Estimates, from a fitted model

# ML-estimated band gap [eV]; ML-estimated bulk modulus K [GPa]; ML-estimated high-frequency permittivity
CaIr0.41Rh0.59O3 [Cmcm]: 0.28 168 8.3
Y0.6LaDy0.4S3: 2.1 75 6.8
InAgGeSe4 [I-42d]: 1.7 33.9 7.4
AgIn5Te7.8O0.2: 0.63 28.3 9.0
Lu0.66Tb0.34VO4: 3.6 137 3.99
Pm2Cd4Pb2O11: 2.2 133 4.81
Te0.1ISe0.9Bi: 1.1 22.2 10.9
K5Zn3.2Mg0.8Sn5H4S17N: 2.7 24.2 4.13
Li0.92Tl0.08ZnPS4: 3.1 31.9 4.73
NaIn0.6Ga0.4Se2: 2.6 29.5 5.4
ZrFe3Se6.37S0.63: 0.50 49.0 13.0
As1.92Sb0.08Ru: 0.76 150 19.3
CsAl2SnBiSe7: 1.7 21.9 6.3
NiS0.02Se0.98: 0.15 99 16.1
Cs2S0.05Se0.95: 3.1 14.0 3.81
LiLaGeS4: 3.2 42.2 5.6
Sb0.8As3.2Pb7Se13: 0.9 32.0 13.6
BiI0.21Br0.79: 0.23 20.1 8.9
Er2Fe0.96Co0.04C4 [Ibam]: 0.80 158 11.0
SrTa2N4: 1.4 203 9.7
CuFe0.94Mn0.06O2: 1.3 151 8.1
Sm0.75Lu0.25VO4: 3.6 127 3.98
KTbPbO4: 2.4 90 4.08
BiSbLaO4N: 2.1 69 5.5
PbP6Te10: 0.73 32.6 28.4
Tb3P9Se2SN16: 3.7 110 4.66
Nd0.92Mn0.08ZnAsO: 1.5 84 9.4
RhS1.8O1.2: 1.5 115 10.3
CaHg2As2 [P-3m1]: 0.29 54 15.3
Nd1.5Pr0.5O3: 4.4 137 4.33
Sb2S0.2Se2.8 [Pnma]: 1.2 29.5 15.2
Mn(PrS2)2: 1.8 70 7.2